Crystal, Space group, Functional, G-modulus [GPa]
RbZr2VCuSe3O5, P1, ML-r2SCAN+rVV10, 18.9
B2C16Zr, Cmmm, ML-r2SCAN, 105